A fitted model's guesses for real and hypothetical materials:

[ML-HSE06] B2Cr12Se24Zn3 (I-4m2, #119): predicted band gap = 0.92 eV
[ML-r²SCAN+U] B5CoO10Y (P21/c, #14): formation energy = -2.77 eV/atom
[an ML model of a learned potential] Ge51Si6Sb7Te9Se27 glass (at.%): density = 4.76 g/cm³
[ML-r2SCAN] amorphous SiO2/HfO2 stack with an oxide layer whose cations are 75% dysprosium and 25% tantalum (remark: a learned potential made the glass; this method failed a lab check; the HfO2 is largely crystalline): threshold shift = -0.268 V